MgTi on an Al₂O₃ substrate, interfacial oxygen 4.5 nm⁻² by ML-r²SCAN (remark: a learned potential made the glass; this method failed a lab check) => effective work function 3.38 eV
Hf₃W on a ZrO₂ substrate by ML-r²SCAN (remark: a learned potential made the glass; this method failed a lab check) => effective work function 3.69 eV
largely disordered Hf3Pt on amorphous HfSiO4 with 7 O/nm² between them by ML-r²SCAN (remark: a learned potential made the glass; this method failed a lab check) => effective work function 3.83 eV
MgSi on a HfO₂ substrate, interfacial oxygen 2 nm⁻² by ML-r²SCAN (remark: a learned potential made the glass; this method failed a lab check) => effective work function 3.47 eV